{"formula": "Na4Li5(AsO3)3", "sg": "C2/c, no. 15", "case": "at 300 K", "xc": "ML-DFT-r2SCAN", "isotope-pure lattice thermal conductivity (LTC) [W m-1 K-1]": 1.70}